* Mg3Sc13 [Amm2], (010) surface plane: ML-DFT (r2SCAN) electron work function 3.5 eV
* Gd2K7O30SrTl15 [R32]: ML-hybrid DFT (HSE06) estimated electronic band gap 1.5 eV
* Si0.09375Ge0.90625/Al0.0625Ga0.9375As on GaAs(110): ML-HSE06+SOC (remark: this method failed a lab check) conduction-band edge of Al0.0625Ga0.9375As above that of Si0.09375Ge0.90625 0.0 eV
* amorphous silicon-arsenic-selenium (38 at.% Si, 4 at.% As and 58 at.% Se): ML-r2SCAN+D3 (remark: a learned potential made the glass) form. energy -0.3 eV atom⁻¹
* Sr2YMnO5 [Cmc21]: ML-hybrid DFT (HSE06) estimated electronic band gap 3.1 eV
* Ba3N6P2Sr [P-3m1]: ML-hybrid DFT (HSE06) estimated electronic band gap 1.7 eV
* CuO7SrV2 [P21/c]: ML-r2SCAN and HSE06 static dielectric constant 9
* As2Ni3Rh3 [Imm2]: ML-DFT (r2SCAN) bulk modulus 209 GPa
* InAs/Hg0.3125Zn0.6875Se0.125Te0.875 heterojunction, coherently strained to (001)-oriented GaSb: ML-HSE06+SOC (remark: this method failed a lab check) valence-band edge of InAs above that of Hg0.3125Zn0.6875Se0.125Te0.875 -0.1 eV
* Lu2NiSb2 [P-4m2], (100) surface plane: ML-r2SCAN+rVV10 γ_surf 1.3 J m-2
* Nd2V2S4(SeS3)4·H2S [C2/c]: ML-DFT (r2SCAN) (remark: 4f levels left out) estimated electronic band gap 1.4 eV
* ordered InSb0.25P0.75 [P-43m], oxygen on the phosphorus site: ML-hybrid DFT (HSE06) (remark: further charges may be stable) (+1/0) CTL above the VBM 0.7 eV